N3Pt2Sb in Cmc2_1, no. 36, N_i center by ML-HSE06 hybrid DFT (remark: further charges may be stable) => acceptor level (0/−1) above E_v 0.52 eV
AsAu6Se in P2/m by ML-DFT (PBEsol) => formation energy per atom 0.09 eV atom⁻¹
amorphous Ga65Al35 oxynitride with 17% N by ML-r2SCAN meta-GGA (remark: a learned potential made the glass) => form. energy -2.25 eV atom⁻¹
Sn2TcZr2 in C2/m, no. 12 by ML-r2SCAN meta-GGA => plasma frequency 2.48 eV
WSi2–CdTe(001) interface by ML-r2SCAN meta-GGA => interfacial energy 2.06 J/m2
β-In0.25Al0.75GaO3/β-Ga0.5Al1.5O3 heterojunction, pseudomorphic on β-AlIn0.5Ga0.5O3(010) by an ML model of a dielectric-dependent hybrid+SOC (remark: this method failed a lab check) => conduction-band edge of β-Al1.5Ga0.5O3 above that of β-Al0.75In0.25GaO3 0.89 eV
GaSb/MgTe0.3125Se0.6875 heterojunction, pseudomorphic on GaSb(001) by ML-HSE06+SOC (remark: this method failed a lab check) => valence-band edge of GaSb above that of MgSe0.6875Te0.3125 1.83 eV
CsMg2SiO3(AsO4) in P21, (102) surface by ML-r²SCAN+U+rVV10 => ionization energy 5.72 eV
Cl2ISi in P2_1/c, no. 14 by ML-r2SCAN meta-GGA => G-modulus 3.60 GPa
LaLu0.25Al0.75O3/CaSnO3 heterojunction, pseudomorphic on SrTiO3(001) by an ML model of a dielectric-dependent hybrid+SOC (remark: this method failed a lab check) => valence-band edge of LaAl0.75Lu0.25O3 above that of CaSnO3 1.04 eV
Sn4PSO8 in I4/mmm by ML-r2SCAN meta-GGA => formation energy per atom -1.57 eV atom⁻¹
RhSSn in P2_1/c, no. 14, H_i center by ML-DD-RSH-CAM (remark: further charges may be stable) => donor level (+1/0) above E_v 0.37 eV
In0.5625Al0.4375As0.4375P0.5625/In0.9375Al0.0625As0.4375Sb0.5625 on In0.54Al0.46As(110) by ML-HSE06+SOC (remark: this method failed a lab check) => valence-band edge of In0.5625Al0.4375As0.4375P0.5625 above that of In0.9375Al0.0625As0.4375Sb0.5625 -1.18 eV
tantalum-aluminum-silicon metallic glass (35 at.% Ta, 31 at.% Al and 34 at.% Si) by ML-r2SCAN meta-GGA (remark: a learned potential made the glass) => density 8.51 g/cc
Au2GeSe4V2 in P2_1/c, no. 14 by ML-r²SCAN+rVV10 => formation energy per atom -0.51 eV atom⁻¹
GaLaO3 in P2_1/m, no. 11 by ML-r2SCAN meta-GGA => isotope-pure κ_ph at room temperature, averaged over directions (BTE, r2SCAN) 5.4 W/m·K
Ge2LaNi3 in P6_3/mmc, no. 194 by ML-r²SCAN+rVV10 => G-modulus 45.0 GPa
AgAuSb2 in P4/mmm, no. 123 by ML-HSE06 hybrid DFT => predicted energy band gap 0.00 eV
PtSi–N-terminated diamond(110) interface by ML-r²SCAN with HSE06 band edges (remark: this method failed a lab check) => n-SBH 2.31 eV
P3121 Te(10-10) on I4/mmm La2O2Te(103) by ML-r²SCAN+rVV10 with HSE06 band edges => valence-band edge of Te above that of La2O2Te 0.16 eV
amorphous indium-silicon-selenium (23 at.% In, 21 at.% Si and 56 at.% Se) by ML-r²SCAN+rVV10 (remark: a learned potential made the glass) => density 4.43 g/cc
Nd3Ni13O2Te3 (001) surface in P-1, no. 2 by ML-r2SCAN meta-GGA => O adsorption energy (r2SCAN) 0.52 eV
CaZn in I4_1/amd, no. 141 by ML-r2SCAN meta-GGA => formation energy per atom -0.23 eV atom⁻¹
tantalum-titanium metallic glass (69 at.% Ta and 31 at.% Ti) by ML-r2SCAN meta-GGA (remark: a learned potential made the glass) => energy of formation from the elements 0.16 eV atom⁻¹